Estimated by a model fitted to DFT

## rutile SnO2, Ti atom occupying a Sn site beside Nb at a Sn site
surrogate HSE06 results
binding energy of the neutral pair: 0.17 eV

## monoclinic HfO2, Y_Hf-V_Hf pair
ML-HSE06 results
energy released by the reaction Y_Hf(-1) + v_Hf(0) → Y_Hf–v_Hf(-1): 0.32 eV

## diamond cubic Si (Fd-3m), single N interstitial paired with one Al atom in place of a host Si atom at nearest-neighbour distance
ML-HSE06 results
binding energy of the complex formed via Al_Si(-1) + N_i(+1) → Al_Si–N_i(0): 1.15 eV

## 4H-SiC, Pt on Si's site next to interstitial F
ML-estimated HSE06 results
pair binding energy at total charge 0: 1.56 eV

## WC-type TaN, Hf_Ta + V_Ta complex
ML-r2SCAN results
long-range migration barrier: 4.17 eV

## alpha-quartz SiO2 (P3221), nearest-neighbour pair of C occupying one O site and a vacancy left by a missing Si atom
ML-predicted HSE06 results
binding energy of the complex formed via C_O(-1) + v_Si(-2) → C_O–v_Si(-3): 3.58 eV

## zircon-type HfSiO4, F_i interstitial next to an extra, interstitial iron atom
surrogate HSE06 results
remark: shallow levels aren't counted
-1/-3 level, VBM-referenced: 6.93 eV

## GeO2, Be_Ge bound to a nearest-neighbour Ge vacancy in the -6 charge state, rutile
ML-estimated HSE06 results
hopping barrier for long-range diffusion: 2.27 eV